Machine-learning estimates for real and hypothetical materials:

When Pb2TiO4 (P63/m) is calculated with ML-r2SCAN, the Tr(κL)/3 of the isotopically pure material at 300 K (BTE, r2SCAN functional) is 1.30 W/mK.
We ran ML-r²SCAN+rVV10 on Cs2NaAlAs2 (Ibam) and found that its Tr(κL)/3 of the isotopically pure material at 300 K (BTE, r2SCAN functional) is 1.84 W/mK.
We ran ML-r²SCAN+rVV10 on Sr5In2SnP6 (P42/mnm) and found that its Tr(κL)/3 of the isotopically pure material at 300 K (BTE, r2SCAN functional) is 1.71 W/mK.
When RuP3O9 (P-1) (temperature: 300 K) is calculated with ML-r2SCAN, the isotopically pure lattice thermal conductivity is 6.0 W/mK.
We ran ML-r2SCAN on CaLa2Te4 (I-42d) (temperature: 300 K) and found that its isotopically pure lattice thermal conductivity is 0.93 W/mK.
We ran ML-r2SCAN on silver bismuth tungstate (P3221) (temperature: 300 K) and found that its isotopically pure lattice thermal conductivity is 0.94 W/mK.
We ran ML-r2SCAN on Bi2Te2S (Fdd2) (temperature: 300 K) and found that its isotopically pure lattice thermal conductivity is 1.00 W/mK.
We ran ML-r²SCAN+U on CrHfZnO6 (P42nm) (at 300 K) and found that its isotopically pure lattice thermal conductivity is 2.89 W/mK.
We ran ML-r2SCAN on SrPtIrO6 (P312) (at 300 K) and found that its isotopically pure lattice thermal conductivity is 7.9 W/mK.
We ran ML-r2SCAN on BaCu2SnSeS3 (P1) (at 300 K) and found that its isotopically pure lattice thermal conductivity is 1.06 W/mK.
When CeYGa2O6 (Pmc21) (at 300 K) is calculated with ML-r2SCAN, the isotopically pure lattice thermal conductivity is 4.8 W/mK.
When Nd3SiAgMo2Se7S4 (C2/c) (temperature: 300 K) is calculated with ML-r2SCAN, the isotopically pure lattice thermal conductivity is 0.82 W/mK.